Ba$_{3}$Cu$_{12}$CdSn$_{16}$O$_{48}$ in No. 202
functional: ML-hybrid DFT (HSE06)
estimated band gap E$_{g}$: 3.24 eV

Mn$_{7}$ZnNb$_{8}$Ag$_{16}$ in No. 2
functional: ML-hybrid DFT (HSE06)
estimated band gap E$_{g}$: 0.00 eV

NaLi7Ca2PdO8 in Pbam
functional: ML-evGW0
estimated band gap E$_{g}$: 4.09 eV

KMoP$_{2}$O$_{7}$ in No. 14
functional: ML-hybrid DFT (HSE06)
estimated band gap E$_{g}$: 4.12 eV

NaRh(CO3)2 in R-3
functional: ML-hybrid DFT (HSE06)
estimated band gap E$_{g}$: 3.86 eV

Ca$_{8}$H$_{4}$I$_{16}$O$_{2}$ in No. 14
functional: ML-hybrid DFT (HSE06)
estimated band gap E$_{g}$: 4.32 eV

Cd$_{2}$SI$_{3}$ in No. 14
functional: ML-hybrid DFT (HSE06)
estimated band gap E$_{g}$: 3.04 eV

SrAgTeF in No. 129
functional: ML-GW (G₀W₀@r2SCAN)
estimated band gap E$_{g}$: 2.64 eV

PbNd3Th3SbO14 in P1
functional: ML-hybrid DFT (HSE06)
remark: 4f levels left out
estimated band gap E$_{g}$: 3.65 eV

Co$_{3}$Ge(PO$_{4}$)$_{4}$ in No. 14
functional: ML-hybrid DFT (HSE06)
estimated band gap E$_{g}$: 1.42 eV

Zn$_{3}$Rh$_{2}$Br$_{12}$ in No. 177
functional: ML-hybrid DFT (HSE06)
estimated band gap E$_{g}$: 2.74 eV

LiHCrO$_{4}$ in No. 7
functional: ML-hybrid DFT (HSE06)
estimated band gap E$_{g}$: 4.29 eV

BaLuKS$_{3}$ in No. 63
functional: an ML model of an optimally tuned hybrid with spin-orbit coupling
estimated band gap E$_{g}$: 3.76 eV

CaInAsF$_{2}$ in No. 156
functional: ML-hybrid DFT (HSE06)
estimated band gap E$_{g}$: 1.82 eV

ordered Ba$_{0.5}$Ca$_{0.5}$AgP in No. 164
functional: ML-hybrid DFT (HSE06)
estimated band gap E$_{g}$: 0.58 eV

CsAg$_{4}$Te$_{4}$Au$_{3}$Br$_{24}$ in No. 149
functional: ML-hybrid DFT (HSE06)
estimated band gap E$_{g}$: 1.96 eV

Pu$_{2}$HfCr$_{3}$SbTe$_{10}$ in No. 160
functional: ML-hybrid DFT (HSE06)
estimated band gap E$_{g}$: 0.00 eV

RbHfAsSe in No. 160
functional: ML-hybrid DFT (HSE06)
estimated band gap E$_{g}$: 1.05 eV

RbCl$_{2}$F$_{11}$ in No. 140
functional: ML-hybrid DFT (HSE06)
estimated band gap E$_{g}$: 4.69 eV

KAgTlF6 in C2
functional: ML-hybrid DFT (HSE06)
estimated band gap E$_{g}$: 2.87 eV

CaCdSeS in No. 156
functional: ML-hybrid DFT (HSE06)
estimated band gap E$_{g}$: 2.49 eV

Cs$_{7}$Eu$_{7}$As$_{7}$PSe$_{21}$ in No. 14
functional: ML-hybrid DFT (HSE06)
estimated band gap E$_{g}$: 1.70 eV

LiTlZnS$_{2}$ in No. 119
functional: ML-HSEsol
estimated band gap E$_{g}$: 2.35 eV

MgPdSe$_{2}$ in No. 166
functional: ML-hybrid DFT (HSE06)
estimated band gap E$_{g}$: 0.07 eV

KZr$_{2}$In$_{3}$N$_{6}$ in No. 230
functional: ML-hybrid DFT (HSE06)
estimated band gap E$_{g}$: 1.93 eV

ordered Cs$_{1.5}$K$_{0.5}$TeO$_{4}$ in No. 164
functional: ML-hybrid DFT (HSE06)
estimated band gap E$_{g}$: 4.90 eV

Pb2TiO4 in Pnma
functional: ML-hybrid DFT (HSE06)
estimated band gap E$_{g}$: 3.74 eV

NiBiCr$_{4}$Se$_{8}$ in No. 216
functional: ML-hybrid DFT (HSE06)
estimated band gap E$_{g}$: 0.44 eV

RbK2InSb2 in Ibam
functional: ML-hybrid DFT (HSE06)
estimated band gap E$_{g}$: 1.22 eV

Cs$_{6}$Cd$_{3}$S$_{2}$Br$_{2}$Cl$_{6}$ in No. 102
functional: ML-hybrid DFT (HSE06)
estimated band gap E$_{g}$: 3.03 eV

Sr$_{3}$BeSiB$_{2}$Au$_{2}$S$_{10}$ in No. 23
functional: ML-G0W0 with spin-orbit coupling
estimated band gap E$_{g}$: 2.92 eV

K$_{3}$AgS$_{2}$ in No. 14
functional: ML-hybrid DFT (HSE06)
estimated band gap E$_{g}$: 3.25 eV